Estimates for ideal, clean interfaces

Formula	Method	W_sep [J/m²]
niobium carbide (100) [Fm-3m]/terbium (0001) [P63/mmc] stack	surrogate r2SCAN+rVV10	2.86
P4/mbm YB4(001) on Pnma NiSi(001)	surrogate r2SCAN+rVV10	2.96